Rough figures, taken from calculations and perturbed at random.

In the approximate hybrid DFT (HSE06) description of Cl on Se's site next to N on Se's site in zinc-blende ZnSe (F-43m), the pair binding energy (isolated defects minus complex) for Fermi level at the valence band maximum is about 0.55 eV.
In this work, the pair binding energy (isolated defects minus complex) for C_O^{-2} + H_i^{+1} -> (C_O-H_i)^{-1} for a H interstitial defect adjacent to a C substitutional on O in sapphire (Al2O3) at the approximate hybrid DFT (HSE06) level is 4.45 eV.
The approximate hybrid DFT (HSE06) functional places the pair binding energy (isolated defects minus complex) for Fermi level at the valence band maximum for a H interstitial defect adjacent to a Si substitutional on Ga in ZnGaInO4 (P2/m, monoclinic, an ordered alloy) at -0.14 eV.
Using approximate hybrid DFT (HSE06), we find that the pair binding energy (isolated defects minus complex) for Fermi level at the valence band maximum for P on Si's site next to a vacancy of O in HfSiO4 (I41/amd) is -1.04 eV.
Our approximate DFT (r2SCAN) estimate of the pair binding energy (isolated defects minus complex) for As_N^{0} + F_N^{0} -> (As_N-F_N)^{0} for As on N's site next to F on N's site in wurtzite GaN (P63mc) is about 0.8 eV.
